| compound | space group | theory | remark | result |
|---|---|---|---|---|
| non-crystalline Cs13Sb45Te33Se9 | - | ML-r2SCAN+D3 | a learned potential made the glass | formation energy per atom -0.25 eV per atom |
| tetragonal Ca4Hf3O10 | I4/mmm | ML-DFT-r2SCAN | - | mh* 1.81 m0 |